compound & symmetry & system & functional & remark & result \\
\hline
MoNO7Se & P1, #1 & (-121) facet, from the bulk band edges & ML-HSE & - & ionization potential 9.02 eV \\
CdCl4Na2 & P4/ncc, #130 & - & ML-r²SCAN & without LO-TO splitting & highest phonon wavenumber at q = 0 (without LO–TO splitting) 277 cm^-1 \\
KZnF3 (100) on an AgAlO2 (11-20) substrate & - & - & ML-r²SCAN+rVV10 with HSE06 band edges & - & valence band offset (film relative to the substrate) -2.53 eV \\
H4N10O2S4 & P-1, #2 & - & ML-r²SCAN+rVV10 & - & E_form 0.01 eV/atom \\
Na2O6PtRh2 & C2/m, #12 & - & ML-r²SCAN & - & E_form -1.18 eV/atom \\
Pd2PtTe4 & C2/m, #12 & (20-1) facet & ML-r²SCAN & - & WF 4.82 eV \\
B7O32Sb8Sc & C2, #5 & - & ML-G0W0 with spin-orbit coupling & - & estimated band gap 4.62 eV \\
Al0.25Ga0.75Sb/Hg0.6875Zn0.3125S0.0625Se0.5625Te0.375 heterojunction (substrate: InAs(001)) & - & - & ML-HSE06 + SOC & this method failed a lab check & conduction band offset (second layer relative to the first layer) -1.17 eV \\
NTa3 & P6322, #182 & (10-12) facet & ML-r²SCAN & - & surface energy σ 2.81 J/m² \\
GaSb/In0.125Ga0.875As heterojunction (substrate: InP(001)) & - & - & ML-HSE06 + SOC & this method failed a lab check & valence band offset (first layer relative to the second layer) 0.70 eV \\
H8NO2PSi2 & P21/c, #14 & - & ML-r²SCAN+rVV10 & - & electron effective mass m* 1.42 m_e \\
Hf3Al3C5 (0001) deposited on NdCd (110), lattice match 2 & - & - & ML-r²SCAN+rVV10 & this method failed a lab check & work of separation 2.27 J/m² \\
a-Si27.3Ta6.6Al3O37.8N25.2 & - & - & ML-HSE & a learned potential made the glass & estimated gap with tail states 3.37 eV \\
MgIn2GeAs4 & I-4 & (100) surface & ML-RPBE & - & ΔE_S (RPBE) -0.65 eV \\
Mg3La contact on InAs (110) & - & - & ML-r²SCAN & - & energy per unit interface area -1.30 J/m² \\
OS3Zr2 & C2/m, #12 & (11-1) facet & ML-r²SCAN & - & ionization potential 6.65 eV \\
CoS & F-43m & - & ML-r²SCAN, quasi-harmonic to first order & - & r2SCAN-calculated average linear thermal expansivity at room temperature 5.2 ×10⁻⁶ K⁻¹ \\
TiS2/WSe2 monolayer & - & - & ML-r²SCAN+rVV10 & - & unrelaxed W_sep 0.31 J/m² \\
NiAl (110) on a Sb2O3 (100) substrate & - & - & ML-r²SCAN+rVV10 & this method failed a lab check & work of separation 0.40 J/m² \\
Ni5Ge3 & P-62m & - & ML-r²SCAN & - & direction-averaged coefficient of linear thermal expansion (CLTE) at room temperature 13.6 ×10⁻⁶ K⁻¹ \\
TaRu contact on SiGe (110) & - & - & ML-r²SCAN & - & energy per unit interface area 0.14 J/m² \\
Zr & P63/mmc, #194 & dilute limit of S doping & ML-r²SCAN & - & solution energy relative to the elemental solute -1.31 eV \\
Ba4AcIr3O12 & C2/m & (131) surface & ML-r²SCAN & - & ionization potential 3.81 eV \\
Ga2GeNi3 & Imma, #74 & - & ML-r²SCAN & - & plasma frequency ωp 5.15 eV \\